## P-4m2 Ga2AsP(100) [zincblende (110)]/Pn-3m SiC2N4(110)
ML-r2SCAN+rVV10 with HSE06 band edges results
valence band offset (film relative to the substrate): 2.08 eV

## Zr4Te75Se21 glass (at.%)
ML-r2SCAN+rVV10 results
remark: a learned potential made the glass
volumetric mass density: 5.48 g/cc

## Sr4Y3F17 (P1)
ML-r²SCAN results
high-frequency dielectric constant: 2.36

## Co3In3P4 (P21/m)
ML-r²SCAN results
Drude plasma frequency: 2.73 eV